Q: What does ML-HSE06 give for RbCuS(001) surface [Cmcm] (from the bulk band edges)?
A: The ionization potential (IP) is 4.20 eV.

Q: What does ML-HSE06 give for a Zr-on-Sn substitution (ZrSn) in AZTS [I-4] (remark: further charges may be stable)?
A: The (0/1-) acceptor level above the valence band is 1.96 eV.

Q: What does ML-r²SCAN give for V4Zn2GeW4O25 [Pna21]?
A: The bulk modulus is 57 GPa.

Q: What does ML-r²SCAN give for RbCuPu2S4(170) surface [Cmcm]?
A: The adsorption energy E_ads of H at the r2SCAN level is 0.15 eV.